These calculated values have been blurred a little, so none is exact

| formula | symmetry | case | functional | result |
|---|---|---|---|---|
| diamond cubic Si | #227 | interstitial C atom paired with an interstitial H atom | approximate DFT-HSE06 | binding energy (positive if they attract) (Fermi level at mid-gap) 2.67 eV |
| α-Al2O3 | - | Ga substituting for Al paired with La substituting for Al | approximate DFT-HSE06 | transition level above valence band (+2/+1) 0.62 eV |
| monoclinic HfO2 | #14 | Sn substituting for Hf paired with an interstitial H atom | approximate DFT-HSE06 | transition level above valence band (+1/-1) 3.91 eV |
| HfZrO4 | Pc | Ta on Hf's site next to a vacancy of O, an ordered alloy | approximate DFT-HSE06 | transition level above valence band (-2/-3) 5.37 eV |
| 4H-SiC | #186 | F substituting for C paired with vanadium substituting for Si | approximate DFT-HSE06 | transition level above valence band (+3/+2) 0.68 eV |